Properties predicted by machine learning for materials that may not exist

When BaCrB₃O₇ (Pm, #6) is calculated with ML-r2SCAN+U, the ω_LO,max at Γ is 1444 cm-1.
When Y₃Th₂Zr₄N₁₁ (P4bm, #100) is calculated with ML-r2SCAN, the ω_LO,max at Γ is 744 cm-1.
We ran ML-r2SCAN on KAgEuNbO₅ (P4/nmm, #129) and found that its ω_LO,max at Γ is 844 cm-1.
When Ba₂CaO₃ (P6₃/m, #176) is calculated with ML-r2SCAN, the ω_LO,max at Γ is 513 cm-1.
We ran ML-r2SCAN on Na3Li3Al2Cl12 (Pmmm) and found that its ω_LO,max at Γ is 459 cm-1.
We ran ML-r2SCAN on Ba2Li2SeTeF2 (P4mm) and found that its ω_LO,max at Γ is 402 cm-1.
We ran ML-r2SCAN+U on Ca₃NiO₄ (Cmmm, #65) and found that its ω_LO,max at Γ is 572 cm-1.
We ran ML-r2SCAN on LiYP4O12 (C2/c) and found that its ω_LO,max at Γ is 1353 cm-1.
When TiNH (R-3m, #166) is calculated with ML-r2SCAN+rVV10, the ω_LO,max at Γ is 1892 cm-1.
When BaMg₂P₂ (P-3m1, #164) is calculated with ML-r2SCAN+rVV10, the ω_LO,max at Γ is 368 cm-1.
We ran ML-r2SCAN+rVV10 on NbBiO₂F₄ (P4/n, #85) and found that its ω_LO,max at Γ is 849 cm-1.
We ran ML-r2SCAN on CsLiTa₂H₄S₂O₆ (P-1, #2) and found that its ω_LO,max at Γ is 3515 cm-1.
When CaAlO(BO₃) (Ccc2, #37) is calculated with ML-r2SCAN, the ω_LO,max at Γ is 1429 cm-1.
When Be4SbAsO (P-42m) is calculated with ML-r2SCAN+rVV10, the ω_LO,max at Γ is 756 cm-1.
We ran ML-r2SCAN+U+rVV10 on Mn₃SnMo₂Br₁₆ (P-1, #2) and found that its ω_LO,max at Γ is 261 cm-1.
When SrZn₂CuSe₄O₁₆ (P2₁/c, #14) is calculated with ML-r2SCAN, the ω_LO,max at Γ is 963 cm-1.
When MgGeWO₆ (P-31c, #163) is calculated with ML-r2SCAN, the ω_LO,max at Γ is 806 cm-1.
When C₆H₁₂N₂O₄Pd (P1, #1) is calculated with ML-r2SCAN, the ω_LO,max at Γ is 3502 cm-1.
When La₃Ga₄Si₁₁N₂₁ (P2₁2₁2₁, #19) is calculated with ML-r2SCAN, the ω_LO,max at Γ is 1111 cm-1.
We ran ML-r2SCAN on La4Na4O4As3S (P-1) and found that its ω_LO,max at Γ is 514 cm-1.
We ran ML-r2SCAN on LaFeN₂ (P3₁21, #152) and found that its ω_LO,max at Γ is 718 cm-1.
When KLiLaEuNb₄O₁₄ (C2/m, #12) is calculated with ML-r2SCAN, the ω_LO,max at Γ is 895 cm-1.
We ran ML-r2SCAN on CsAuO2 (Cmcm) and found that its ω_LO,max at Γ is 672 cm-1.
We ran ML-r2SCAN on AgTlLi2S4 (I-42m) and found that its ω_LO,max at Γ is 403 cm-1.
When Mg3ZnTe4 (P-43m) is calculated with ML-r2SCAN+rVV10, the ω_LO,max at Γ is 292 cm-1.
We ran ML-r2SCAN on ZnTeO₃ (Pbca, #61) and found that its ω_LO,max at Γ is 800 cm-1.
We ran ML-r2SCAN on Cu₃NbSe₂F₂ (Cmm2, #35) and found that its ω_LO,max at Γ is 522 cm-1.
We ran ML-r2SCAN on Er₂MoO₆ (C2/c, #15) and found that its ω_LO,max at Γ is 913 cm-1.
When ZnAu₂F₈ (C2/m, #12) is calculated with ML-r2SCAN+rVV10, the ω_LO,max at Γ is 655 cm-1.
When CsLuZnS₃ (Cmcm, #63) is calculated with ML-r2SCAN+rVV10, the ω_LO,max at Γ is 344 cm-1.
We ran ML-r2SCAN on ZnLa₂Si₂O₈ (P-1, #2) and found that its ω_LO,max at Γ is 1065 cm-1.
When YSb₅O₁₂ (R-3m, #166) is calculated with ML-r2SCAN, the ω_LO,max at Γ is 837 cm-1.